Estimates from a network trained on simulations for known or invented materials (not calculations)

With ML-DFT (r2SCAN), we obtain for the (100) surface of Ca2NbSbO7 in Ima2 (from the bulk band edges) an ionization energy of 6.42 eV.

With ML-hybrid DFT (HSE06), we obtain for the Ho2YbP15O42 (201) surface in C2/c (from the bulk band edges) (remark: 4f levels left out) an ionization energy of 9.97 eV.